Approximate values: calculated results with some random noise added.

Note on carbon hopping between interstitial positions in α-quartz silicon dioxide (charge state 0) (remark: The r2SCAN search in 72 sites also met a path whose top is at only about 2.5 eV; The lowest form's or the saddle's largest moves, in the smaller cell and then in HSE06, add up to over 0.8 Å, so HSE06's value is less sure): E_mig for 3D diffusion with approximate DFT (r2SCAN) is about 3.3 eV.
The E_mig for 3D diffusion obtained with approximate DFT (r2SCAN) for Au migration by the vacancy mechanism in Ni (Fm-3m, fcc, on Ni's site, paired with a vacancy of Ni) is 1.17 eV.
The predicted energy barrier for migration within the (0 0 1) plane for chlorine hopping between interstitial positions in wurtzite beryllia (charge state +1), using approximate hybrid DFT (HSE06), is about 2.1 eV.
Next is nitrogen hopping between interstitial positions in 4H-silicon carbide (charge state 0, unpaired electrons: 1), where approximate hybrid DFT (HSE06) puts the energy barrier for migration within the (0 0 1) plane at about 2.9 eV.
When indium hopping between interstitial positions in garnet Y3Al5O12 (charge state +1) is treated with approximate hybrid DFT (HSE06), the E_mig for 3D diffusion is 0.53 eV.
In approximate DFT (r2SCAN), the migration energy barrier along the [1 0 0] direction associated with migration of the La_Ti–V_Ti pair in anatase titania (charge state -5) is 2.60 eV.
The approximate hybrid DFT (HSE06) E_mig for 3D diffusion for gallium hopping between interstitial positions in zinc-blende aluminum arsenide (charge state +1) is 1.47 eV.
For Sn migration by the interstitial mechanism in AlN (P63mc, wurtzite, charge +4) (remark: r2SCAN's barrier changed by -0.40 eV from the smaller supercell to the larger, so it may not be converged in the cell's size; In r2SCAN a form with the displaced host atom further from the guest, or the host further rearranged, lies up to 0.5 eV below the lowest compact form), the energy barrier for migration within the (0 0 1) plane at the approximate DFT (r2SCAN) level of theory is 2.6 eV.
With exchange and correlation described by approximate DFT (r2SCAN), the E_mig for 3D diffusion for migration of the C_O–V_O pair in wurtzite zinc(II) oxide (charge state 0) is about 1.8 eV.
We report the approximate hybrid DFT (HSE06) energy barrier for migration within the (0 0 1) plane for La migration by the interstitial mechanism in TiO2 (I41/amd, anatase, charge +3) as 1.77 eV.
The table lists the approximate hybrid DFT (HSE06) E_mig for 3D diffusion for migration of the Cl_O–V_O pair in corundum aluminum oxide (charge state +3) as about 2.1 eV.
The approximate hybrid DFT (HSE06) number for the energy barrier for migration within the (0 0 1) plane of Ti migration by the vacancy mechanism in La2O3 (P-3m1, hexagonal, on La's site, paired with a vacancy of La, charge -2) is about 2.0 eV.
Modelling magnesium hopping between interstitial positions in zinc-blende ZnTe (charge state +2) with approximate hybrid DFT (HSE06), one finds that the E_mig for 3D diffusion is about 0.61 eV.
For a system consisting of Sn migration by the interstitial mechanism in SiGe (F-43m, ordered zinc-blende, charge 0), the approximate hybrid DFT (HSE06) E_mig for 3D diffusion is about 1.31 eV.
According to approximate DFT (r2SCAN), the migration energy barrier along the [1 0 0] direction for Pt migration by the interstitial mechanism in HfZrO4 (Pc, ordered ferroelectric, charge +2) equals about 1.8 eV.
